# Approximate values from a learned model for real and hypothetical materials (not calculations)

Within ML-r²SCAN, ZrRh₂In₅ (I4/mmm, #139) is found to have an imaginary part of the dielectric constant due to interband transitions at 3 eV of 16. Within ML-r²SCAN, Ag2InAl2 (C2/m) is found to have an imaginary part of the dielectric constant due to interband transitions at 3 eV of 10.